These calculated values have been blurred a little, so none is exact

monoclinic HfO2 [P21/c], Sc_Hf-Sn_Hf complex / approximate HSE06 / neutral-state association energy: 0.23 eV